Surrogate-model predictions

* Fm-3m InTe(100) on P-3m1 CaZn2P2(10-11): ML-r²SCAN+rVV10 (remark: this method failed a lab check) work of separation 0.53 J/m²
* Ti<sub>2</sub>AlC(0001) (P6<sub>3</sub>/mmc)/PdTe<sub>2</sub>(0001) (P-3m1): ML-r²SCAN+rVV10 (remark: this method failed a lab check) work of separation 3.10 J/m²
* P-4m2 InGaAs2(001) [zincblende (100)] on Pnma Ir3Si4(100): ML-r²SCAN+rVV10 (remark: this method failed a lab check) work of separation 1.87 J/m²
* Ta(111) (Im-3m)/Sr<sub>3</sub>GaN<sub>3</sub>(0001) (P6<sub>3</sub>/m): ML-r²SCAN+rVV10 (remark: this method failed a lab check) work of separation 2.89 J/m²
* TiO<sub>2</sub>(112) (I4<sub>1</sub>/amd)/Cu<sub>2</sub>O(110) (Pn-3m): ML-r²SCAN+rVV10 (remark: this method failed a lab check) work of separation 0.93 J/m²
* P42/mnm RuO2(110) on Fm-3m NdS(100): ML-r²SCAN+rVV10 (remark: this method failed a lab check) work of separation 3.11 J/m²
* Fm-3m Na2Se(110) on C2/m Sc2Si2O7(010): ML-r²SCAN+rVV10 (remark: this method failed a lab check) work of separation 1.07 J/m²
* LiBr(100) (Fm-3m)/PrOCl(001) (P4/nmm): ML-r²SCAN+rVV10 (remark: this method failed a lab check) work of separation 0.42 J/m²
* IrSb<sub>3</sub>(110) (Im-3)/Cu<sub>2</sub>ZnSnS<sub>4</sub>(100) (I-4): ML-r²SCAN+rVV10 (remark: this method failed a lab check) work of separation 1.35 J/m²
* InP(110) (F-43m)/Bi<sub>2</sub>S<sub>3</sub>(100) (Pnma): ML-r²SCAN+rVV10 (remark: this method failed a lab check) work of separation 0.43 J/m²
* Zr<sub>9</sub>S<sub>2</sub>(001) (I4<sub>1</sub>/amd)/IrO<sub>2</sub>(110) (P4<sub>2</sub>/mnm): ML-r²SCAN+rVV10 (remark: this method failed a lab check) work of separation 6.09 J/m²
* P63/mmc Co(10-10) on F-43m LiAlGe(110): ML-r²SCAN+rVV10 (remark: this method failed a lab check) work of separation 2.73 J/m²
* HoAuSn(100) (F-43m)/YPo(100) (Fm-3m): ML-r²SCAN+rVV10 (remark: this method failed a lab check) work of separation 1.33 J/m²
* SrZrO<sub>3</sub>(110) (Pm-3m)/AgGaSe<sub>2</sub>(101) (I-42d): ML-r²SCAN+rVV10 (remark: this method failed a lab check) work of separation 0.88 J/m²
* NiSi<sub>2</sub>(111) (Fm-3m)/ZnSnF<sub>6</sub>(01-12) (R-3): ML-r²SCAN+rVV10 (remark: this method failed a lab check) work of separation 0.50 J/m²
* CuAlO<sub>2</sub>(01-12) (R-3m)/AlSb(110) (F-43m), fit 2: ML-r²SCAN+rVV10 (remark: this method failed a lab check) work of separation 0.63 J/m²
* SiGe(110) (F-43m)/Ca<sub>2</sub>Sn(110) (Fm-3m), fit 2: ML-r²SCAN+rVV10 (remark: this method failed a lab check) work of separation 1.49 J/m²
* I4/mmm Hf3Te2(001) on Pm-3m Ca3BiN(100): ML-r²SCAN+rVV10 (remark: this method failed a lab check) work of separation 0.59 J/m²
* HoHg(110) (Pm-3m)/RbF(100) (Fm-3m): ML-r²SCAN+rVV10 (remark: this method failed a lab check) work of separation 0.80 J/m²
* CdS(11-20) (P6<sub>3</sub>mc)/Nb<sub>2</sub>O<sub>5</sub>(100) (C2/c): ML-r²SCAN+rVV10 (remark: this method failed a lab check) work of separation 0.50 J/m²
* CrO<sub>2</sub>(100) (P4<sub>2</sub>/mnm)/YPO<sub>4</sub>(110) (I4<sub>1</sub>/amd): ML-r²SCAN+rVV10 (remark: this method failed a lab check) work of separation 1.15 J/m²
* P-3m1 Hf2N2S(0001) on I4/m Zr5Te4(110): ML-r²SCAN+rVV10 (remark: this method failed a lab check) work of separation 0.99 J/m²
* Cu<sub>15</sub>Si<sub>4</sub>(110) (I-43d)/CaTi<sub>2</sub>O<sub>4</sub>(001) (Cmcm): ML-r²SCAN+rVV10 (remark: this method failed a lab check) work of separation 1.87 J/m²
* Pt<sub>2</sub>B(0001) (P6<sub>3</sub>/mmc)/PS<sub>2</sub>(10-1) (C2/m): ML-r²SCAN+rVV10 (remark: this method failed a lab check) work of separation 1.90 J/m²
* SrHfO<sub>3</sub>(010) (Pnma)/Ba<sub>2</sub>SnO<sub>4</sub>(001) (I4/mmm): ML-r²SCAN+rVV10 (remark: this method failed a lab check) work of separation 2.85 J/m²
* Ag<sub>2</sub>O(110) (Pn-3m)/YTaO<sub>4</sub>(001) (P2/c): ML-r²SCAN+rVV10 (remark: this method failed a lab check) work of separation 1.14 J/m²
* K<sub>2</sub>HgO<sub>2</sub>(001) (I4/mmm)/Co<sub>2</sub>Si(101) (Pnma): ML-r²SCAN+rVV10 (remark: this method failed a lab check) work of separation 0.92 J/m²
* PbS(110) (Fm-3m)/RuAs<sub>2</sub>(010) (Pnnm): ML-r²SCAN+rVV10 (remark: this method failed a lab check) work of separation 0.87 J/m²
* Nb(110) (Im-3m)/TaIrTe<sub>4</sub>(001) (Pmn2<sub>1</sub>): ML-r²SCAN+rVV10 (remark: this method failed a lab check) work of separation 1.66 J/m²
* KMgF<sub>3</sub>(100) (Pm-3m)/MoSe<sub>2</sub>(0001) (P6<sub>3</sub>/mmc): ML-r²SCAN+rVV10 (remark: this method failed a lab check) work of separation 0.36 J/m²
* P63/mmc Ti(10-11) on Fm-3m CaTe(100): ML-r²SCAN+rVV10 (remark: this method failed a lab check) work of separation 1.36 J/m²
* ZnCl<sub>2</sub>(100) (Pna2<sub>1</sub>)/LaSF(001) (P4/nmm): ML-r²SCAN+rVV10 (remark: this method failed a lab check) work of separation 0.78 J/m²